Rough figures, taken from calculations and perturbed at random

| compound | symmetry | case | functional | remark | result |
|---|---|---|---|---|---|
| HfZrO4 | Pc | nearest-neighbor pair of Sr replacing a Hf atom and Sr in place of one Hf atom, an ordered alloy | approximate HSE06 | the host may rearrange around Sr_Hf–Sr_Hf(+1); a lower state of Sr_Hf–Sr_Hf(+1) may be missing; the host may rearrange around Sr_Hf–Sr_Hf(0) | position of the +1/0 level above the VBM 0.95 eV |
| bixbyite In2O3 | - | complex of the Sn_In substitutional defect and Sn at a site normally held by In at nearest-neighbour separation | approximate HSE06 | - | binding energy for all-neutral constituents -0.79 eV |
| bixbyite Y2O3 | - | complex of a H_i interstitial and an extra, interstitial O atom | approximate HSE06 | - | E(+2/+1) − E_VBM 0.43 eV |
| rock-salt MgO | - | interstitially diffusing Al in the +3 charge state | approximate r2SCAN | - | activation energy for migration (in all three dimensions) 1.09 eV |
| SiC | - | Na_int, q = +1, 3C | approximate r2SCAN | - | migration barrier (in all three dimensions) 2.19 eV |
| monoclinic HfO2 | P21/c | complex of Zr replacing a Hf atom and a V_Hf vacancy | approximate HSE06 | the host may rearrange around Zr_Hf–v_Hf(0); the host may rearrange around Zr_Hf–v_Hf(-1) | distance of the 0/-1 level below the conduction band 3.42 eV |
| hcp Ru | - | Zr_Ru-V_Ru pair | approximate r2SCAN | - | hopping barrier for long-range diffusion (in all three dimensions) 3.07 eV |
| 2H-WS2 | P63/mmc | C on the S site next to Mo replacing a W atom | approximate HSE06 | - | pair binding energy at total charge -1 -0.3 eV |